Machine-learning estimates, not calculations

Q: What does surrogate r2SCAN+rVV10 give for bcc W(111) deposited on Ni2Ge(001)?
A: The work of separation (WoS) is 5.4 J m-2.

Q: What does surrogate r2SCAN+rVV10 give for PdTe(10-10) deposited on Zr(10-11)?
A: The work of separation (WoS) is 3.2 J m-2.

Q: What does surrogate r2SCAN+rVV10 give for MgAu(100) deposited on Ti2N(110)?
A: The work of separation (WoS) is 3.4 J m-2.

Q: What does surrogate r2SCAN+rVV10 give for Hf(0001) deposited on AlGaN2(100) [wurtzite (11-20)] (remark: this method failed a lab check: work of separation)?
A: The work of separation (WoS) is 3.2 J m-2.

Q: What does surrogate r2SCAN+rVV10 give for Ga2Se3(010) deposited on SrN2O6(110)?
A: The work of separation (WoS) is 0.4 J m-2.

Task: estimate the surrogate r2SCAN+rVV10 result for VB2(10-12) deposited on Ir3Ge7(110).
Answer: work of separation (WoS) 3.3 J m-2

Task: estimate the surrogate r2SCAN+rVV10 result for CrO2(110) deposited on PbSe(110) (remark: this method failed a lab check: work of separation).
Answer: work of separation (WoS) 1.1 J m-2

Task: estimate the surrogate r2SCAN+rVV10 result for the Mg(0001)/Ti-terminated Ti2SC(0001) (211 MAX structure) interface (remark: this method has passed no lab check, and failed one on pairs that react).
Answer: interfacial cleavage energy 2.6 J m-2